At the ML-r2SCAN meta-GGA level, SnBrF (P4/nmm) shows a ΔHf of -1.62 eV per atom.

At the ML-r2SCAN+rVV10 level, AgSn2As3 (P63mc) shows a ΔHf of 0.02 eV per atom.